# Estimates from a network trained on simulations

Within ML-DFT-HSE06, an As substitutional on Si (As(Si)) in TiFeRuSi (F-43m) (remark: further charges may be stable) is found to have a trap level Et − Ev (+/0) of 1.28 eV.
An As interstitial (As(i)) in AlGaAs2 (C2/m) was studied in ML-DFT-HSE06 (remark: further charges may be stable), where its trap level Et − Ev (+/0) equals 0.54 eV.
A Bi substitutional on S (Bi(S)) in Ba4CrTiS8 (Pmc21) was studied in ML-DFT-HSE06 (remark: further charges may be stable), where its trap level Et − Ev (+/0) equals 0.91 eV.
Within ML-DFT-HSE06, a Sb substitutional on Sn (Sb(Sn)) in TiSn3O8 (Immm) (remark: further charges may be stable) is found to have a trap level Et − Ev (+/0) of 3.04 eV.
Within ML-r²SCAN with HSE06 band edges, an Al substitutional on Ti (Al(Ti)) in Ba4Ti3O10 (Fmm2) (remark: further charges may be stable) is found to have a trap level Et − Ev (+/0) of 0.76 eV.
Sb on In's site in InAl2Sb3 (Cc) was studied in ML-DD-RSH-CAM (remark: further charges may be stable), where its trap level Et − Ev (+/0) equals 0.87 eV.
Within ML-DFT-HSE06, Sr on the Bi site (Sr(Bi)) in SrBi2(SeO3)4 (P-1) (remark: further charges may be stable) is found to have a trap level Et − Ev (+/0) of 0.62 eV.
Within ML-DFT-HSE06, a Co interstitial (Co(i)) in DyCoO3 (R-3c) (remark: further charges may be stable; 4f levels left out) is found to have a trap level Et − Ev (+/0) of 2.50 eV.
Sn on the Ag site (Sn(Ag)) in CdAg2SnSe3S (Pmma) was studied in ML-DFT-HSE06 (remark: further charges may be stable), where its trap level Et − Ev (+/0) equals 0.84 eV.
Within ML-DD-RSH-CAM, S vacancy in Ca2HfTiSi2S10 (P-1) (remark: further charges may be stable) is found to have a trap level Et − Ev (+/0) of 2.25 eV.
Within ML-r²SCAN with HSE06 band edges, an O-site vacancy (V(O)) in Li7Al7Si15O43 (Cm) (remark: further charges may be stable) is found to have a trap level Et − Ev (+/0) of 1.94 eV.
B on the Ba site (B(Ba)) in Ba3B2P4 (C2/c) was studied in ML-r²SCAN+rVV10 with HSE06 band edges (remark: further charges may be stable), where its trap level Et − Ev (+/0) equals 0.89 eV.
A Dy atom occupying a Ru lattice site in Na10 O13 Ru4 (P-1) was studied in ML-DFT-HSE06 (remark: further charges may be stable; 4f levels left out), where its trap level Et − Ev (+/0) equals 0.51 eV.
An Y substitutional on Ba (Y(Ba)) in BaTaF7 (Pa-3) was studied in ML-DFT-HSE06 (remark: further charges may be stable), where its trap level Et − Ev (+/0) equals 6.82 eV.
N on the Zn site (N(Zn)) in ZnSnN2 (I-42d) was studied in ML-DD-RSH-CAM (remark: further charges may be stable), where its trap level Et − Ev (+/0) equals 1.39 eV.
Ac on the Gd site (Ac(Gd)) in GdAc5O8 (P1) was studied in ML-r²SCAN with HSE06 band edges (remark: further charges may be stable), where its trap level Et − Ev (+/0) equals 0.01 eV.
Within ML-DFT-HSE06, H in an interstitial position (H(i)) in Cu2GaSbS4 (Pmn21) (remark: further charges may be stable) is found to have a trap level Et − Ev (+/0) of 0.94 eV.
H in an interstitial position (H(i)) in NbSN (P21/c) was studied in ML-DD-RSH-CAM (remark: further charges may be stable), where its trap level Et − Ev (+/0) equals 1.56 eV.
N on Ga's site in Ga7AlN8 (Cm) was studied in ML-DD-RSH-CAM (remark: further charges may be stable), where its trap level Et − Ev (+/0) equals 2.29 eV.
Within ML-r²SCAN with HSE06 band edges, a Cl substitutional on O (Cl(O)) in CsScMo2O8 (P-3m1) (remark: further charges may be stable) is found to have a trap level Et − Ev (+/0) of 3.76 eV.
A Mn substitutional on Zn (Mn(Zn)) in MgZnO2 (P3m1) was studied in ML-DFT-HSE06 (remark: further charges may be stable), where its trap level Et − Ev (+/0) equals 1.44 eV.
Mg on Cu's site in Cu2CdSiSe4 (Pmn21) was studied in ML-DFT-HSE06 (remark: further charges may be stable), where its trap level Et − Ev (+/0) equals 1.56 eV.
Interstitial Te in TbSb3Te6 (P21/m) was studied in ML-r²SCAN with HSE06 band edges (remark: further charges may be stable; 4f levels left out), where its trap level Et − Ev (+/0) equals 0.26 eV.
A Tm substitutional on H (Tm(H)) in C30H28Cu2N6O12 (P-1) was studied in ML-DD-RSH-CAM (remark: further charges may be stable; 4f levels left out), where its trap level Et − Ev (+/0) equals 3.07 eV.
F on S's site in ZrS3 (P21/m) was studied in ML-DFT-HSE06 (remark: further charges may be stable), where its trap level Et − Ev (+/0) equals 1.91 eV.
Within ML-r²SCAN with HSE06 band edges, a Sn-site vacancy (V(Sn)) in Zn2Sn3GeAs8 (I4/m) (remark: further charges may be stable) is found to have a trap level Et − Ev (+/0) of 0.27 eV.
A P substitutional on Ge (P(Ge)) in In2GeS4 (Pnma) was studied in ML-DFT-HSE06 (remark: further charges may be stable), where its trap level Et − Ev (+/0) equals 1.23 eV.
Within ML-DFT-HSE06, Sr on Ag's site in AgMgVO4 (Pnma) (remark: further charges may be stable) is found to have a trap level Et − Ev (+/0) of 2.74 eV.
Within ML-DFT-HSE06, a Se-site vacancy (V(Se)) in ScMgAlSe4 (Imma) (remark: further charges may be stable) is found to have a trap level Et − Ev (+/0) of 1.35 eV.
A Ta-site vacancy (V(Ta)) in Ba3SrY8Ta2O19 (P21/m) was studied in ML-r²SCAN with HSE06 band edges (remark: further charges may be stable), where its trap level Et − Ev (+/0) equals 0.36 eV.
A F substitutional on O (F(O)) in TlCd(NO2)3 (R3) was studied in ML-r²SCAN with HSE06 band edges (remark: further charges may be stable), where its trap level Et − Ev (+/0) equals 0.99 eV.
Within ML-r²SCAN with HSE06 band edges, a vanadium-site vacancy (v(V)) in Bi4V2O11 (P-1) (remark: further charges may be stable) is found to have a trap level Et − Ev (+/0) of 0.75 eV.